Output of a DFT surrogate for possibly hypothetical materials (not first-principles results)

[ML-r2SCAN+rVV10 with HSE06 band edges] CaSb2O6(11-20) [P-31m]/ScAlN2(110) [Pmc2_1] [wurtzite (10-10)] heterointerface, coincidence cell 2: valence band offset ΔE_v (positive if lower in the substrate) = -2.17 eV
[ML-r2SCAN+rVV10 with HSE06 band edges] R-3 MnTiO3(10-14) on P21/m PtS3(001): valence band offset ΔE_v (positive if lower in the substrate) = -0.56 eV
[ML-r2SCAN+rVV10 with HSE06 band edges] AgCuS(100) [Cmcm]/La2O2S(0001) [P-3m1] heterointerface, coincidence cell 2: valence band offset ΔE_v (positive if lower in the substrate) = 1.31 eV
[ML-r2SCAN+rVV10 with HSE06 band edges] InP(100) [F-43m]/6H SiC(10-10) heterointerface: valence band offset ΔE_v (positive if lower in the substrate) = 0.69 eV
[ML-r2SCAN+rVV10 with HSE06 band edges] Nb2O5(100) [C2/c]/C(100) [Fd-3m] heterointerface: valence band offset ΔE_v (positive if lower in the substrate) = -2.34 eV
[ML-r2SCAN+rVV10 with HSE06 band edges] F-43m BN(100) on R-3c Al2O3(01-12): valence band offset ΔE_v (positive if lower in the substrate) = 2.82 eV
[ML-r2SCAN+rVV10 with HSE06 band edges] GeSb2Te4(0001) [R-3m]/CuI(10-10) [P6_3mc] heterointerface: valence band offset ΔE_v (positive if lower in the substrate) = 0.37 eV
[ML-r2SCAN+rVV10 with HSE06 band edges] YF3(101) [Pnma]/Ba2ZrO4(001) [I4/mmm] heterointerface: valence band offset ΔE_v (positive if lower in the substrate) = -4.57 eV
[ML-r2SCAN+rVV10 with HSE06 band edges] Cu2ZnGeS4(110) [I-42m]/PdS2(001) [Pbca] heterointerface: valence band offset ΔE_v (positive if lower in the substrate) = -0.45 eV
[ML-r2SCAN+rVV10 with HSE06 band edges] P-3m1 La2O3(0001) on I4/mmm Bi2O2Se(112): valence band offset ΔE_v (positive if lower in the substrate) = -1.44 eV
[ML-r2SCAN+rVV10 with HSE06 band edges] GeAsSe(001) [Pnna]/AgGaSe2(101) [I-42d] heterointerface, coincidence cell 2: valence band offset ΔE_v (positive if lower in the substrate) = -0.50 eV
[ML-r2SCAN+rVV10 with HSE06 band edges] BaMgF4(010) [Cmc2_1]/GaP(100) [F-43m] heterointerface: valence band offset ΔE_v (positive if lower in the substrate) = -5.88 eV
[ML-r2SCAN+rVV10 with HSE06 band edges] Cu2CdSiTe4(001) [I-42m]/SrUO4(11-20) [R-3m] heterointerface: valence band offset ΔE_v (positive if lower in the substrate) = 2.47 eV
[ML-r2SCAN+rVV10 with HSE06 band edges] ZnGa2S4(100) [I-4]/PbBi2S4(001) [Pnma] heterointerface: valence band offset ΔE_v (positive if lower in the substrate) = -1.01 eV
[ML-r2SCAN+rVV10 with HSE06 band edges] BaTe(100) [Fm-3m]/Ta3N5(110) [Cmcm] heterointerface: valence band offset ΔE_v (positive if lower in the substrate) = 0.95 eV
[ML-r2SCAN+rVV10 with HSE06 band edges] NdPO4(001) [P2_1/c]/Th3P4(110) [I-43d] heterointerface (remark: 4f levels left out): valence band offset ΔE_v (positive if lower in the substrate) = -4.14 eV